Surrogate-model predictions

| Formula | Space group | System | Functional | Result |
|---|---|---|---|---|
| ZrSiO4 | - | I_O–V_O pair [-1], zircon-type | ML-predicted r2SCAN | activation energy for migration 4.31 eV |
| Ge | Fd-3m | Mn migration by the interstitial mechanism, diamond-cubic, charge +2 | ML-predicted HSE06 | migration barrier 0.53 eV |
| ZnTe | F-43m | Cu migration by the interstitial mechanism, zinc-blende, charge +2 | estimated r2SCAN | migration barrier 0.35 eV |
| MoS2 | P63/mmc | migration of interstitial Ni, bulk 2H, charge +1 | surrogate r2SCAN | activation energy for migration 0.74 eV |